A fitted model's guesses.

LaTaO₃ (space group Imma)
functional: ML-HSE
reflectance below the gap: 0.22

Sc₃N₂O₃F₉ (space group P-4)
functional: ML-HSE
reflectance below the gap: 0.043